Machine-learning estimates, not calculations

Q: What does ML-estimated r²SCAN+rVV10 give for a RbYS2(0001)/InP(111)A stack?
A: The work of separation per unit area is 0.26 J/m^2.

Task: estimate the ML-estimated r²SCAN+rVV10 result for a Nb4O5(100)/RuB2(100) stack.
Answer: work of separation per unit area 4.49 J/m^2

Q: What does ML-estimated r²SCAN+rVV10 give for a Pt2B(0001)/ZrNi3(10-10) stack?
A: The work of separation per unit area is 4.45 J/m^2.

Task: estimate the ML-estimated r²SCAN+rVV10 result for Ni(001) on C(001) (diamond structure) (remark: this method failed its lab check).
Answer: interface separation energy 3.68 J/m^2